ML-r2SCAN+rVV10 gives the 1L ZrS₂/Mg(0001) interface a rigid work of separation of 1.10 J/m2.
ML-DFT-r2SCAN gives NbO on Si(001), with segregated Te an interfacial energy per unit area (γ_int) of 0.01 J/m2.
ML-DFT-r2SCAN predicts that the interchange of one Br atom and one H atom in monoclinic LiBr·2H₂O (P2₁/c, #14) (charge: 0) has an E_f (close antisite pair) of 3.71 eV.
ML-DFT-r2SCAN predicts that NbCuAlZn (P4mm) has a predicted E_gap of 0.00 eV.
ML-r2SCAN+rVV10 with HSE06 band edges gives a La₂O₂Te(101) (I4/mmm)/BaSnO₃(100) (Pm-3m) heterostructure, fit 3 a valence band step from BaSnO₃ to La₂O₂Te of 2.33 eV.
ML-DFT-HSE06 predicts that monoclinic Rb₂ZrAl₆Te₁₂ (P2₁/c, #14) has a predicted E_gap of 1.70 eV.
ML-DD-RSH-CAM predicts that a C-on-N substitution in tetragonal ZnBeHf₂N₄ (I-4, #82) (remark: further charges may be stable) has a trap level Et − Ev (0/-1) of 1.63 eV.
ML-DFT-r2SCAN predicts that the monoclinic Pt₅Ge₄(11-3) surface (P2₁/m, #11) has a vacuum work function of 4.93 eV.
an ML model of a learned potential predicts that a-AlSiYON (25.4 at.% Al, 10.5 at.% Si, 4.4 at.% Y, 47.8 at.% O and 11.9 at.% N) has a ρ of 3.16 g/cc.
ML-DFT-HSE06 predicts that the monoclinic Ga₂TaO₅(201) surface (C2/c, #15) (from the bulk band edges) has an E_vac − E_VBM of 7.06 eV.
ML-r2SCAN+rVV10 gives orthorhombic Na₂In₂GeS₆ (Fdd2, #43) a hole mass of 2.24 m_0.
ML-r2SCAN+rVV10 gives the 1L WSe₂/NbSe₂ interface a rigid work of separation of 0.32 J/m2.
ML-r2SCAN+rVV10 gives the Ta₃AlC₂(0001) (P6₃/mmc)/WC(10-10) (P-6m2) interface (remark: this method failed a lab check) a separation work of 6.19 J/m2.
ML-r2SCAN with HSE06 band edges predicts that S on F's site in LiPF6 (R-3) (remark: further charges may be stable) has a trap level Et − Ev (+1/0) of 3.92 eV.
ML-DFT-r2SCAN predicts that the orthorhombic Cu₆O(013) surface (Fddd, #70) has a vacuum work function of 4.93 eV.
ML-HSE06 + SOC gives the interface of InₓGa₁₋ₓAs (x = 0.1875) with In₀.₃₁₂₅Ga₀.₆₈₇₅As₀.₉₃₇₅P₀.₀₆₂₅ (substrate: GaAs(001)) (remark: this method failed a lab check) a conduction band step from In₀.₁₈₇₅Ga₀.₈₁₂₅As to In₀.₃₁₂₅Ga₀.₆₈₇₅As₀.₉₃₇₅P₀.₀₆₂₅ of -0.06 eV.
ML-r2SCAN with HSE06 band edges gives the Sc/β-Ga₂O₃(100) interface (remark: this method failed a lab check) an n-type Schottky barrier height of 0.06 eV.
an ML model of the study of a defect (r2SCAN+rVV10, against HSE06's band edges) predicts that a Mg-on-In substitution in tetragonal InGaSb₂ (P-4m2, #115) (remark: further charges may be stable) has a defect formation energy E_f (EF at midgap, most favorable chemical potentials) of 0.34 eV.
an ML model of a dielectric-dependent hybrid + SOC predicts that the interface of β-Al₀.₇₅In₀.₅Ga₀.₇₅O₃ with β-Ga₂O₃ (substrate: β-In₀.₂₅Ga₁.₇₅O₃(010)) (remark: this method failed a lab check) has a valence band step from β-Ga₂O₃ to β-Al₀.₇₅In₀.₅Ga₀.₇₅O₃ of 0.00 eV.
ML-HSE06 + SOC predicts that the interface of Si₁₋ₓGeₓ (x = 0.25) with Si₀.₇₈₁₂₅Ge₀.₁₂₅Sn₀.₀₉₃₇₅ (substrate: Si₀.₅₆₂₅Ge₀.₄₃₇₅(001)) (remark: this method failed a lab check) has a conduction band step from Si₀.₇₅Ge₀.₂₅ to Si₀.₇₈₁₂₅Ge₀.₁₂₅Sn₀.₀₉₃₇₅ of 0.08 eV.
ML-DFT-r2SCAN predicts that tetragonal Sc₂Zn₂Al (P4/m, #83) has a predicted E_gap of 0.00 eV.
ML-DFT-r2SCAN predicts that Y6In5Ga (Cmmm) has an enthalpy of formation of -0.61 eV per atom.
ML-DFT-r2SCAN predicts that Hf4N3S (P63/mmc) has a shear modulus of 138 GPa.
ML-DFT-r2SCAN gives a-BSiON (25.8 at.% B, 15.1 at.% Si, 39.6 at.% O and 19.5 at.% N) (remark: a learned potential made the glass) a static relative permittivity εr of 4.30.
ML-DFT-r2SCAN predicts that monoclinic Sr₃LaWN₅ (P2₁/m, #11) has an enthalpy of formation of -1.19 eV per atom.
ML-r2SCAN+D3 predicts that a-S-Ge-Sb (17 at.% Ge and 10 at.% Sb, balance S) (remark: a learned potential made the glass) has a predicted bandgap energy with band tails omitted of 2.16 eV.
ML-DFT-r2SCAN gives rhombohedral Zn₆NiPdPt₂Rh₂ (R3m, #160) an ωp of 5.38 eV.
ML-r2SCAN+rVV10 predicts that the MnIr(110) (P4/mmm)/GaAs(111)B (F-43m) interface, fit 2 (remark: this method failed a lab check) has a separation work of 2.91 J/m2.
ML-DFT-r2SCAN gives the tetragonal Tl₂SeBr₂Cl₄(213) surface (I4/m, #87) a surface energy σ of 0.11 J/m2.
ML-DFT-r2SCAN predicts that Fr4NiGe2O7 (P-1) has a hole mass of 23.1 m_0.
ML-r2SCAN+rVV10 predicts that tetragonal Mg₄Cd₁₀SnTe₁₆ (I-42m, #121) has a bulk modulus of 37.1 GPa.
ML-r2SCAN with HSE06 band edges gives a F-on-O substitution in tetragonal K₂PtO₂ (I4/mmm, #139) (in the growth that favours it most) (remark: further charges may be stable) a ΔHf (EF = E_VBM + Eg/2) of 2.08 eV.